# Values estimated by a neural network for possibly hypothetical materials (not first-principles results)

Q: What does ML-r²SCAN give for Cs<sub>2</sub>HgSnS<sub>4</sub> [I-42m]?
A: The estimated energy band gap is 2.44 eV.

Q: What does ML-r²SCAN+rVV10 give for the CuZn<sub>2</sub>AlSe<sub>4</sub>(102) surface [I-42m]?
A: The IP is 5.44 eV.

Task: estimate the ML-r²SCAN result for Ti3Au on amorphous ZrO2 with 2 O/nm² between them (remark: a learned potential made the glass; this method failed a lab check).
Answer: EWF 3.72 eV

Q: What does ML-r²SCAN+rVV10 give for a-Hf<sub>0.37</sub>Zr<sub>0.34</sub>Ca<sub>0.29</sub>O<sub>1.71</sub> (remark: a learned potential made the glass)?
A: The mass density is 6.29 g cm⁻³.